Rough figures, taken from calculations and perturbed at random

Calculations on a nearest-neighbor pair of substitutional F on the O sublattice and Ca at an Al site in alpha-Al2O3 (space group R-3c) with approximate HSE06 yield a complex binding energy for total charge 0 of 0.58 eV.
With approximate HSE06, we obtain for a complex of N substituting for O and Li at an interstitial site at nearest-neighbour separation in wurtzite ZnO (remark: N_O–Li_i(+4) may not be converged) an energy of the +4/+1 transition above the valence band top of -0.43 eV.
With approximate HSE06, we obtain for the first-neighbour pair formed by substitutional P on the Si site and Y at a site normally held by Hf in hafnon, HfSiO4 a pair binding energy (P_Si(+1) + Y_Hf(-1) → P_Si–Y_Hf(0)) of 0.74 eV.
With approximate HSE06, we obtain for the Mo-on-W substitution directly beside substitutional P on the Se site in 2H-WSe2 a location of ε(0/-1) above the valence band edge of -0.04 eV.
Calculations on the La_Hf-Sc_Hf complex in monoclinic HfO2 with approximate HSE06 (remark: the host may rearrange around La_Hf–Sc_Hf(0)) yield an energy released by the reaction La_Hf(0) + Sc_Hf(0) → La_Hf–Sc_Hf(0) of 1.44 eV.
Calculations on substitutional S on the O sublattice diffusing with a O vacancy with charge +2 in Ga2O3 (β-phase) with approximate HSE06 yield a hopping barrier for long-range diffusion (along [0 1 0]) of 2.44 eV.
Calculations on the P_Si-V_Si complex in diamond cubic Si with approximate HSE06 yield an equilibrium binding energy at the valence band's top of 0.15 eV.
With approximate HSE06, we obtain for Ga on As's site next to interstitial H in zinc-blende GaAs a binding energy (positive if they attract) (Fermi level at mid-gap) of 1.57 eV.